1. NiSi on AlAs(001): ML-r2SCAN meta-GGA interfacial energy 1.5 J/m2
2. PdGa5 on InAlAs2(001): ML-r2SCAN meta-GGA interfacial energy 0.4 J/m2
3. SrSi/AlSb (110) Schottky junction: ML-r2SCAN meta-GGA interfacial energy -0.3 J/m2
4. MoN on BP(110): ML-r2SCAN meta-GGA interfacial energy -1.8 J/m2
5. Pd3Pb/AlN (0001) Schottky junction: ML-r2SCAN meta-GGA interfacial energy 2.0 J/m2
6. ScCu2Ga/GaSb (001) Schottky junction: ML-r2SCAN meta-GGA interfacial energy 0.3 J/m2
7. TiFe2Ga on β-Ga2O3(001): ML-r2SCAN meta-GGA interfacial energy 0.2 J/m2
8. HfOs/H-terminated diamond (001) Schottky junction: ML-r2SCAN meta-GGA interfacial energy 2.8 J/m2
9. Zr5Te4/O-terminated diamond (111) Schottky junction: ML-r2SCAN meta-GGA interfacial energy -5.6 J/m2
10. CuTe/Ga2AsSb (110) Schottky junction: ML-r2SCAN meta-GGA interfacial energy 0.3 J/m2
11. VIr3 on GaAs(110): ML-r2SCAN meta-GGA interfacial energy 1.2 J/m2
12. HfN/Ge (111) Schottky junction: ML-r2SCAN meta-GGA interfacial energy 1.3 J/m2
13. YSi/GaAs (001) Schottky junction: ML-r2SCAN meta-GGA interfacial energy -0.6 J/m2
14. TiB2/AlAs (110) Schottky junction: ML-r2SCAN meta-GGA interfacial energy 2.3 J/m2
15. NbNi3/InGaAs2 (001) Schottky junction: ML-r2SCAN meta-GGA interfacial energy 0.9 J/m2
16. TiPt3/ZnS (001) Schottky junction: ML-r2SCAN meta-GGA interfacial energy 1.2 J/m2
17. NbAu2 on InAlAs2(110): ML-r2SCAN meta-GGA interfacial energy 1.0 J/m2
18. Er5Si3/diamond (110) Schottky junction: ML-r2SCAN meta-GGA interfacial energy 3.7 J/m2
19. Rh2Sb/Si (111) Schottky junction: ML-r2SCAN meta-GGA interfacial energy -1.0 J/m2
20. Ti4P3/SiGe (001) Schottky junction: ML-r2SCAN meta-GGA interfacial energy 1.2 J/m2
21. Zr5Pb3/Si (001) Schottky junction, with Hf segregated at the interface: ML-r2SCAN meta-GGA interfacial energy 0.0 J/m2
22. Hf5Ga3/InP (001) Schottky junction: ML-r2SCAN meta-GGA interfacial energy -0.5 J/m2
23. TiIr3/Si (111) Schottky junction, with Ca segregated at the interface: ML-r2SCAN meta-GGA interfacial energy -0.4 J/m2
24. ScNi5/InGaP2 (001) Schottky junction: ML-r2SCAN meta-GGA interfacial energy -0.5 J/m2
25. Ti5Si3 on InAlP2(001): ML-r2SCAN meta-GGA interfacial energy 0.1 J/m2
26. NbRh/ZnTe (110) Schottky junction: ML-r2SCAN meta-GGA interfacial energy 0.8 J/m2
27. WN/Si (001) Schottky junction, with Zr segregated at the interface: ML-r2SCAN meta-GGA interfacial energy -1.6 J/m2
28. CaAu5 on diamond(111): ML-r2SCAN meta-GGA interfacial energy 3.6 J/m2
29. AuGa2 on β-Ga2O3(100): ML-r2SCAN meta-GGA interfacial energy 1.2 J/m2
30. Ta/InGaP2 (001) Schottky junction: ML-r2SCAN meta-GGA interfacial energy -0.4 J/m2
31. Ru2Si/CdSe (0001) Schottky junction: ML-r2SCAN meta-GGA interfacial energy 1.3 J/m2
32. NiGe/AlN (000-1) Schottky junction: ML-r2SCAN meta-GGA interfacial energy 2.2 J/m2